compound & theory & remark & unrelaxed work of separation [J m-2] \\
\hline
film of Sb$_{3}$Si on a-ZrO$_{2}$, interfacial oxygen 2 nm⁻² & ML-r²SCAN & a learned potential made the glass & 1.57 \\
film of largely disordered ZnLu on a-ZrO$_{2}$ & ML-r²SCAN & a learned potential made the glass & 4.39 \\
film of TaSi on a-SiO$_{2}$ & ML-r²SCAN & a learned potential made the glass & 0.70 \\
film of AuAl on a-Al$_{2}$O$_{3}$ & ML-r²SCAN & a learned potential made the glass & 1.64 \\
film of Hf$_{3}$Y on a-HfO$_{2}$ & ML-r²SCAN & a learned potential made the glass & 3.64 \\
film of Pd$_{3}$Cu on a-Al$_{2}$O$_{3}$, interfacial oxygen 2 nm⁻² & ML-r²SCAN & a learned potential made the glass & 1.56 \\
film of crystalline W$_{3}$TaN$_{4}$ on a-HfO$_{2}$ & ML-r²SCAN & a learned potential made the glass & 1.36 \\
crystalline W3AlC4 on amorphous HfSiO4 with 4.5 O/nm² between them & ML-r²SCAN & a learned potential made the glass & 1.77 \\